According to ML-r2SCAN meta-GGA, v(Np)^× in Np15Te14Pd2Se2 (space group Cmc2_1) (Np-rich limit) has a ΔEf of 1.15 eV.